Estimated by a model fitted to DFT

According to ML-estimated r2SCAN+rVV10, Pnma HfSi(110) on Fm-3m Cu(100) has a work of separation of 3 J/m².
At the ML-estimated r2SCAN+rVV10 level, the P4/nmm AgLaOS(001)/Fdd2 Sr3P4(110) interface shows a work of separation of 1.4 J/m².
At the ML-estimated r2SCAN+rVV10 level, the C2/m Nb6C5(021)/Cmcm YGe(010) interface shows a work of separation of 2.5 J/m².
According to ML-estimated r2SCAN+rVV10, the I4/mcm pentamolybdenum trisilicide (100)/P-3m1 hafnium ditelluride (0001) interface has a work of separation of 1.1 J/m².
At the ML-estimated r2SCAN+rVV10 level, the Ti-terminated titanium silicon carbide (0001)/nickel(111) interface (remark: this method has passed no lab check, and failed one on pairs that react) shows a work of separation of 5.3 J/m².
At the ML-estimated r2SCAN+rVV10 level, P4/nmm ZrS(001) on Fm-3m Co2FeAl(100) shows a work of separation of 2.1 J/m².
According to ML-estimated r2SCAN+rVV10, the P-6m2 tungsten carbide (10-11)/Cmcm barium zinc oxysulfide (011) interface (remark: this method failed a lab check: work of separation) has a work of separation of 1.7 J/m².
According to ML-estimated r2SCAN+rVV10, the P4/mmm titanium aluminide (001)/R-3c alumina(01-12) interface (remark: this method failed a lab check: work of separation) has a work of separation of 2.2 J/m².